Y₂Sc₂CBi₂ (space group I4/mmm) by ML-r²SCAN => density of states at the Fermi level 0.7 per eV per atom